{"compound": "Hf5 N8 Y3", "space_group": "R-3m, rhombohedral", "system": "Y–Hf antisite pair, charge: 0", "method": "ML-DFT (r2SCAN)", "formation energy of a close antisite pair [eV]": -0.10}
{"compound": "two-layer CoTaTe", "method": "ML-r2SCAN+rVV10", "remark": "this method failed a lab check", "work of separation W_sep [J/m2]": 0.399}